Neural-network predictions for known or invented materials

ML-r2SCAN+rVV10 with HSE06 band edges run on 1L GaS in contact with Pt(110) (remark: this method failed a lab check) finished: electron barrier = 1.03 eV
ML-r2SCAN+rVV10 with HSE06 band edges run on monolayer MoSi2N4 on Ga(010) (remark: this method failed a lab check) finished: electron barrier = 0.79 eV
ML-r2SCAN+rVV10 with HSE06 band edges run on 1L Bi2Te3 in contact with Ni(100) (remark: this method failed a lab check) finished: electron barrier = -0.61 eV
ML-r2SCAN+rVV10 with HSE06 band edges run on 1L α-In2Se3 (tetrahedral In down) in contact with Pd(100) (remark: this method failed a lab check) finished: electron barrier = 0.42 eV
ML-r2SCAN+rVV10 with HSE06 band edges run on 1L α-In2Se3 (tetrahedral In down) in contact with PtTe2 (remark: this method failed a lab check) finished: electron barrier = 0.39 eV
ML-r2SCAN+rVV10 with HSE06 band edges run on 1L GeS in contact with Ag(100) (remark: this method failed a lab check) finished: electron barrier = 0.78 eV
ML-r2SCAN+rVV10 with HSE06 band edges run on 1L PtTe2 in contact with Y(0001) (remark: this method failed a lab check) finished: electron barrier = 0.98 eV
ML-r2SCAN+rVV10 with HSE06 band edges run on monolayer ZrS3 on Sn(100) (remark: this method failed a lab check) finished: electron barrier = 0.11 eV
ML-r2SCAN+rVV10 with HSE06 band edges run on 1L MoSi2N4 in contact with Td-MoTe2 (remark: this method failed a lab check) finished: electron barrier = 1.03 eV
ML-r2SCAN+rVV10 with HSE06 band edges run on 1L TiS3 in contact with NiSi2(111) (remark: this method failed a lab check) finished: electron barrier = 0.21 eV
ML-r2SCAN+rVV10 with HSE06 band edges run on 1L PbI2 in contact with Au(111) (remark: this method failed a lab check) finished: electron barrier = 0.28 eV
ML-r2SCAN+rVV10 with HSE06 band edges run on 1L SnS in contact with NbN(100) (remark: this method failed a lab check) finished: electron barrier = 0.53 eV
ML-r2SCAN+rVV10 with HSE06 band edges run on 1L InSe in contact with HfTe2 (remark: this method failed a lab check) finished: electron barrier = 0.81 eV
ML-r2SCAN+rVV10 with HSE06 band edges run on monolayer PdS2 on PtTe (remark: this method failed a lab check) finished: electron barrier = 0.83 eV
ML-r2SCAN+rVV10 with HSE06 band edges run on 1L antimonene in contact with CoSi2(110) (remark: this method failed a lab check) finished: electron barrier = 0.84 eV
ML-r2SCAN+rVV10 with HSE06 band edges run on 1L InSe in contact with W(111) (remark: this method failed a lab check) finished: electron barrier = 1.03 eV
ML-r2SCAN+rVV10 with HSE06 band edges run on 1L SnO in contact with Cu(111) (remark: this method failed a lab check) finished: electron barrier = 1.47 eV
ML-r2SCAN+rVV10 with HSE06 band edges run on 1L GaSe in contact with Nb(110) (remark: this method failed a lab check) finished: electron barrier = 1.47 eV
ML-r2SCAN+rVV10 with HSE06 band edges run on 1L GaTe in contact with In(001) (remark: this method failed a lab check) finished: electron barrier = 0.51 eV
ML-r2SCAN+rVV10 with HSE06 band edges run on 1L HfS2 in contact with V(110) (remark: this method failed a lab check) finished: electron barrier = 0.50 eV
ML-r2SCAN+rVV10 with HSE06 band edges run on 1L MoTe2 in contact with Cu3Au(111) (remark: this method failed a lab check) finished: electron barrier = 0.54 eV
ML-r2SCAN+rVV10 with HSE06 band edges run on 1L ZrS2 in contact with Ta2Se (remark: this method failed a lab check) finished: electron barrier = 0.26 eV
ML-r2SCAN+rVV10 with HSE06 band edges run on 1L GeS in contact with NiTe2 (remark: this method failed a lab check) finished: electron barrier = 1.35 eV
ML-r2SCAN+rVV10 with HSE06 band edges run on 1L BiOBr in contact with TaSe2 (remark: this method failed a lab check) finished: electron barrier = 0.73 eV